Estimates, from a fitted model

# ML-estimated formation enthalpy [eV/at.]
PtNi2Ge | -0.37
InErO<sub>3</sub> | -2.95
CuIn | -0.07
CsPO3 | -2.58
Sr14Ir19 | -0.28
W<sub>1.5</sub>Ti<sub>1.5</sub>O<sub>6</sub> | -2.63
ScB<sub>6</sub> | -0.41
KEuSn2S6 | -1.12